Surrogate-model predictions (not first-principles results):

hexagonal WN(0001) grown on tetragonal Si3Ge(112) [diamond structure (110)] by ML-r2SCAN+rVV10 (remark: this method failed a lab check) => work per unit area to separate the interface into two free surfaces 4.64 J/m^2
trigonal Ca3Zn3CrMoO12 (space group P3m1, trigonal), Ca/Zn site exchange, charge: 0 by ML-r2SCAN meta-GGA => energy cost of swapping two nearby atoms 0.91 eV
rhombohedral Bi2SnSe4 (space group R-3m, rhombohedral), neutral vacant selenium site, Se-rich conditions by ML-r2SCAN meta-GGA => formation energy E_f 1.86 eV
Tl2SI4Cl2 (space group C2/m) by ML-r2SCAN+rVV10 => effective mass (holes) 0.92 m₀
R-3 CaSnO3(10-14) on Pca21 CoAsS(120) by ML-r2SCAN+rVV10 with HSE06 band edges => valence band offset ΔE_v (positive if lower in the substrate) -2.52 eV
monoclinic NiP2 (space group P2_1/c, monoclinic), (100)-oriented surface, from the bulk band edges by ML-r2SCAN meta-GGA => IP 5.24 eV
W (space group Im-3m), dilute Pt solute by ML-r2SCAN meta-GGA => heat of solution with respect to the pure elemental solute 0.93 eV
rhombohedral Sb2Te3(0001) grown on tetragonal Cu2S(100) by ML-r2SCAN+rVV10 (remark: this method failed a lab check) => work per unit area to separate the interface into two free surfaces 0.41 J/m^2
rhombohedral Ca3Au2Al7 (space group R-3m, rhombohedral) by ML-r2SCAN meta-GGA => shear modulus μ 48.7 GPa
CaNb2O3(PO4)2 (space group C2/c) by ML-GW (G0W0@r2SCAN) => predicted E_g 5.06 eV
rhombohedral Ba2Mg2Zn3Ga7Ag2 (space group R-3m, rhombohedral) by ML-r2SCAN meta-GGA => compression modulus 57 GPa
orthorhombic RbCuHfSe2S (space group Cmcm, orthorhombic) by ML-r2SCAN+rVV10 => formation energy per atom -1.35 eV per atom
scheelite-type CaZnF4(112) with a fcc Cu(111) overlayer by ML-r2SCAN+rVV10 with HSE06 band edges (remark: this method failed a lab check) => electron Schottky barrier 2.53 eV
orthorhombic ReNBr2 (space group Imm2, orthorhombic) by ML-r2SCAN, averaged at 300 K, over all directions => mean hole effective mass m_h* 1.10 m₀
tetragonal Fe (space group I4/mmm, tetragonal), dilute-limit Y incorporation by ML-r2SCAN meta-GGA => heat of solution with respect to the pure elemental solute 2.24 eV
orthorhombic Nb3CdGa6Ti4 (space group Immm, orthorhombic) by ML-r2SCAN+rVV10 => shear modulus μ 83 GPa
amorphous Si55Ir28B9Ba8 oxide by ML-r2SCAN+rVV10 (remark: a learned potential made the glass) => ρ 4.06 g cm⁻³
orthorhombic ordered Hf0.5Ti0.5Ta7 (space group Cmmm, orthorhombic), (151)-oriented surface by ML-r2SCAN meta-GGA => surface energy per unit area 2.50 J/m^2
orthorhombic YGaO3 (space group Cmcm, orthorhombic), evaluated at temperature T = 300 K by ML-r2SCAN meta-GGA => isotopically pure κ_ph 7.4 W/(m·K)
monoclinic ordered Hf2.5Zr2.5O (space group C2/m, monoclinic) by ML-r2SCAN meta-GGA => room-temperature resistivity 67 μΩ-cm
tetragonal SnGa3 (space group I4/mmm, tetragonal), (101)-oriented surface by an ML model of the study of adsorption in HSE06 (starting from r2SCAN's structures) => hybrid-DFT (HSE06) adsorption energy for *H 0.30 eV
Sb(0001) on top of SrMoO4(001) (scheelite structure) by ML-r2SCAN+rVV10 with HSE06 band edges => electron Schottky barrier 1.29 eV
Al(TeO3)(OH) (space group P21/m), (001) surface by ML-r2SCAN+D4 => IP 5.78 eV
glassy Fe62Hf10P28 by ML-r2SCAN meta-GGA (remark: a learned potential made the glass) => ρ 8.00 g cm⁻³
monoclinic Cu3In3Al2As2Se6 (space group P2_1, monoclinic) by ML-r2SCAN+rVV10 => compression modulus 66 GPa
hexagonal RbGa11O17 (space group P6_3/mmc, hexagonal) by ML-HSE06 hybrid DFT => predicted E_g 4.26 eV
triclinic SrO (space group P-1, triclinic), strontium diffusing interstitially, ion charge: 2, path: the easiest by ML-HSE06 on a learned potential's paths => migration barrier E_m 0.47 eV
Ca7MgNi12Ge2O24 (space group C2/c) by ML-r2SCANh => formation energy per atom -2.08 eV per atom
hexagonal CdTe (space group P6_3mc, hexagonal), Cd/Te site exchange, charge: 0 by ML-r2SCAN+rVV10 => energy cost of swapping two nearby atoms 4.85 eV
As10Ge47S7Te36 glass by an ML model of a learned potential => ρ 5.09 g cm⁻³
cubic BaTaF7 (space group Pa-3, cubic), cobalt substitutional on tantalum by ML-DD-RSH-CAM (remark: further charges may be stable) => ε(0/-) − E_v 4.17 eV
tetragonal MgSnCo2 (space group I-42d, tetragonal), (101)-oriented surface by ML-r2SCAN+rVV10 => surface energy per unit area 1.38 J/m^2